Machine-learning estimates for materials that may not exist (not calculations).

According to ML-r²SCAN, a (011)-oriented surface of iron(III) phosphide in Pnma, No. 62 has a WF of 5.19 eV.
According to ML-r²SCAN, a (010)-oriented surface of LiY2CuSe4 in Pmc21, No. 26 has an IP of 5.30 eV.